Q: What does ML-r2SCAN+rVV10 give for the orthorhombic CsS(101)/cubic CdS(110) interface?
A: The shortest distance across is 2.64 Å.

Task: estimate the ML-r2SCAN+rVV10 result for the cubic LuRh2(110)/cubic ScF3(110) interface, lattice match 3.
Answer: shortest distance across 2.10 Å

Task: estimate the ML-r2SCAN+rVV10 result for P63/mmc Zn(0001) on Cmmm Nb5B6(010).
Answer: shortest distance across 2.59 Å

Q: What does ML-r2SCAN+rVV10 give for the rock-salt HoN(100)/cubic InP(110) interface?
A: The shortest distance across is 2.28 Å.

Task: estimate the ML-r2SCAN+rVV10 result for the tetragonal XeIF7(001)/cubic LiCl(100) interface.
Answer: shortest distance across 2.25 Å

Task: estimate the ML-r2SCAN+rVV10 result for Pm-3m CsBr(110) on P-4m2 CdZnTe2(100) [zincblende (110)].
Answer: shortest distance across 2.87 Å

Task: estimate the ML-r2SCAN+rVV10 result for the hexagonal NbSi2(10-10)/cubic Dy2O3(110) interface.
Answer: shortest distance across 1.84 Å

Task: estimate the ML-r2SCAN+rVV10 result for I4/mmm MoSi2(001) on P21/c SrNb2O6(010).
Answer: shortest distance across 1.66 Å

Task: estimate the ML-r2SCAN+rVV10 result for the orthorhombic AuSn4(001)/monoclinic MoO2(100) interface.
Answer: shortest distance across 2.14 Å

Task: estimate the ML-r2SCAN+rVV10 result for the orthorhombic PtO2(110)/P-AuBr(001) interface.
Answer: shortest distance across 2.70 Å

Task: estimate the ML-r2SCAN+rVV10 result for the fluorite CaF2(110)/cubic Mg2Sn(110) interface.
Answer: shortest distance across 2.01 Å

Task: estimate the ML-r2SCAN+rVV10 result for the fcc Co(110)/rhombohedral RbLaO2(0001) interface.
Answer: shortest distance across 3.44 Å

Task: estimate the ML-r2SCAN+rVV10 result for the cubic ZnGa2O4(111)/rhombohedral NaTmS2(10-14) interface.
Answer: shortest distance across 2.14 Å

Task: estimate the ML-r2SCAN+rVV10 result for P42/mnm MoO2(101) on C2/c Ba2RbO3(001).
Answer: shortest distance across 1.93 Å

Task: estimate the ML-r2SCAN+rVV10 result for the CaCu5-type ThIr5(0001)/orthorhombic Ag3PS4(010) interface.
Answer: shortest distance across 2.31 Å

Q: What does ML-r2SCAN+rVV10 give for the tetragonal AgTaF6(001)/tetragonal ZnSiAs2(100) interface?
A: The shortest distance across is 2.15 Å.